Estimated by a model fitted to DFT

the ScBO₃ (101̄1)/ScNbO₄ (010) interface was studied in estimated r²SCAN+rVV10, where its work of separation W_sep equals 1.26 J m⁻².